Estimated by a model fitted to DFT

Fe(111)/BaMg2As2(10-11) stack by surrogate r2SCAN+rVV10 (remark: this method failed a lab check: work of separation) → ideal work of separation (W_sep) 1.2 J/m2
R-3m HgIn(01-12) on I4/mmm Gd2BiO2(101) by surrogate r2SCAN+rVV10 → ideal work of separation (W_sep) 0.8 J/m2
Al(111)/MgAl2O4(111) stack by surrogate r2SCAN+rVV10 (remark: this method failed a lab check: work of separation) → ideal work of separation (W_sep) 2.3 J/m2
Tb(0001)/Ca3BN3(110) stack by surrogate r2SCAN+rVV10 (remark: this method failed a lab check: work of separation) → ideal work of separation (W_sep) 1.7 J/m2
CrB4(101)/AlGaAs2(112) [zincblende (110)] stack by surrogate r2SCAN+rVV10 (remark: this method failed a lab check: work of separation) → ideal work of separation (W_sep) 1.7 J/m2
Ta3Al2C(110)/AlAs(110) stack by surrogate r2SCAN+rVV10 (remark: this method failed a lab check: work of separation) → ideal work of separation (W_sep) 2.2 J/m2
Mg(0001)/GaSb(110) stack by surrogate r2SCAN+rVV10 (remark: this method failed a lab check: work of separation) → ideal work of separation (W_sep) 0.9 J/m2
Ta3AlC2(0001)/NdGa2(10-11) stack by surrogate r2SCAN+rVV10 → ideal work of separation (W_sep) 3.4 J/m2
Fm-3m Al(110) on Fm-3m LiH(100) by surrogate r2SCAN+rVV10 (remark: this method failed a lab check: work of separation) → ideal work of separation (W_sep) 0.5 J/m2
Ni3B(010)/ScAl3(111) stack by surrogate r2SCAN+rVV10 → ideal work of separation (W_sep) 4.6 J/m2
Cu3Al(021)/PdHg(111) stack by surrogate r2SCAN+rVV10 → ideal work of separation (W_sep) 2.8 J/m2
NiSi2(110)/YbHg(110) stack by surrogate r2SCAN+rVV10 → ideal work of separation (W_sep) 2.4 J/m2
HfS3(001)/Cs2PtC2(10-10) stack by surrogate r2SCAN+rVV10 → ideal work of separation (W_sep) 0.4 J/m2
Zn(0001) on top of NaCl(001) (rock salt type) by surrogate r2SCAN+rVV10 (remark: this method failed a lab check: a work of adhesion's change between two substrates) → separation work 0.3 J/m2
NiGe(101)/Ba3SnO(111) stack by surrogate r2SCAN+rVV10 → ideal work of separation (W_sep) 2 J/m2
Pm-3m TiIr3(111) on P4/nmm PaAs2(001) by surrogate r2SCAN+rVV10 → ideal work of separation (W_sep) 3.3 J/m2